Machine-learning estimates, not calculations

[ML-predicted r2SCAN+rVV10] tetragonal Mo2B(001)/tetragonal AlInP2(100) [zincblende (110)] junction (remark: this method failed a lab check: work of separation): work of separation = 3.06 J/m²
[ML-predicted r2SCAN+rVV10] tetragonal WB(001)/cubic SrSe(100) junction (remark: this method failed a lab check: work of separation): work of separation = 0.98 J/m²
[ML-predicted r2SCAN+rVV10] Fm-3m Ca(100) on R-3m PdCoO2(01-15): work of separation = 3.05 J/m²
[ML-predicted r2SCAN+rVV10] Pm-3m ThRh3(110) on Fd-3m Mg2GeO4(111) (remark: this method failed a lab check: work of separation): work of separation = 2.3 J/m²
[ML-predicted r2SCAN+rVV10] cubic Ba3SnO(100)/orthorhombic AlInN2(010) [wurtzite (10-10)] junction (remark: this method failed a lab check: work of separation): work of separation = 2.02 J/m²
[ML-predicted r2SCAN+rVV10] orthorhombic Mo2C(010)/tetragonal TbVO4(110) junction (remark: this method failed a lab check: work of separation): work of separation = 1.91 J/m²
[ML-predicted r2SCAN+rVV10] hexagonal MoP(10-10)/tetragonal CoPt(101) junction: work of separation = 3.47 J/m²
[ML-predicted r2SCAN+rVV10] cubic Pd(100)/cubic V3Si(110) junction: work of separation = 5.06 J/m²
[ML-predicted r2SCAN+rVV10] hexagonal Cr2AlC(0001)/tetragonal TaRu(101) junction: work of separation = 5.26 J/m²
[ML-predicted r2SCAN+rVV10] trigonal Ti2O(01-11)/monoclinic Pt3Si(11-1) junction: work of separation = 4.03 J/m²
[ML-predicted r2SCAN+rVV10] tetragonal ThCl4(101)/tetragonal AgInSe2(110) junction: work of separation = 0.34 J/m²
[ML-predicted r2SCAN+rVV10] I41md NbAs(103) on I41/amd Sn(101): work of separation = 1.19 J/m²
[ML-predicted r2SCAN+rVV10] Fe(110)/polar orthorhombic hafnia-structured HfO2(210) interface (remark: this method failed a lab check: a work of adhesion's change between two substrates): work of separation = 1.55 J/m²
[ML-predicted r2SCAN+rVV10] TaN(11-20) [P-62m]/orthorhombic SnS(100) junction (remark: this method failed a lab check: work of separation): work of separation = 0.56 J/m²
[ML-predicted r2SCAN+rVV10] P6/mmm TaB2(10-11) on P-6m2 MoP(10-11): work of separation = 4.03 J/m²
[ML-predicted r2SCAN+rVV10] P-3m1 NiTe2(0001) on I4/mcm TlInSe2(110) (remark: this method failed a lab check: work of separation): work of separation = 0.36 J/m²
[ML-predicted r2SCAN+rVV10] tetragonal MoO2(001)/cubic Rh2P(111) junction: work of separation = 1.94 J/m²
[ML-predicted r2SCAN+rVV10] orthorhombic AuSn4(010)/rhombohedral Ti5Al2C3(0001) junction: work of separation = 3.39 J/m²
[ML-predicted r2SCAN+rVV10] tetragonal CaWO4(001)/cubic La2Sn2O7(100) junction: work of separation = 0.85 J/m²
[ML-predicted r2SCAN+rVV10] Pm-3m RuAl(111) on P63/mmc Ho(10-10): work of separation = 4.38 J/m²
[ML-predicted r2SCAN+rVV10] monoclinic SrSiO3(10-1)/trigonal Ge2Sb2Te5(0001) junction: work of separation = 0.28 J/m²
[ML-predicted r2SCAN+rVV10] monoclinic Ni3Sn4(001)/cubic PbSe(111) junction (remark: this method failed a lab check: work of separation): work of separation = 0.65 J/m²
[ML-predicted r2SCAN+rVV10] P63/mmc AuSn(0001) on P6/mmm BaAg5(0001): work of separation = 1.99 J/m²
[ML-predicted r2SCAN+rVV10] P63/mmc MnSb(10-11) on I4/mmm Th2N2Te(101) (remark: this method failed a lab check: work of separation): work of separation = 1.56 J/m²
[ML-predicted r2SCAN+rVV10] Ag(111)/B-ended ReB2(0001) interface (remark: this method has passed no lab check, and failed one on pairs that react): work of separation = 1.72 J/m²
[ML-predicted r2SCAN+rVV10] I-42d CdSiAs2(110) on R-3m NaTlO2(10-14): work of separation = 0.35 J/m²
[ML-predicted r2SCAN+rVV10] P4/mmm FeNi(101) on P6/mmm YSi2(10-11): work of separation = 2.98 J/m²
[ML-predicted r2SCAN+rVV10] Fm-3m MgO(100) on R-3m CuGaO2(11-20): work of separation = 0.86 J/m²
[ML-predicted r2SCAN+rVV10] trigonal Ta2C(01-11)/rhombohedral CuInO2(01-12) junction (remark: this method failed a lab check: work of separation): work of separation = 2.38 J/m²
[ML-predicted r2SCAN+rVV10] tetragonal NiSi3P4(100)/orthorhombic Ca3VN3(100) junction: work of separation = 1.57 J/m²
[ML-predicted r2SCAN+rVV10] R-3m HgIn(01-12) on Pnma GeSe(100) (remark: this method failed a lab check: work of separation): work of separation = 0.62 J/m²
[ML-predicted r2SCAN+rVV10] Fm-3m Rh(111) on R-3m NaHoS2(0001) (remark: this method failed a lab check: work of separation): work of separation = 0.54 J/m²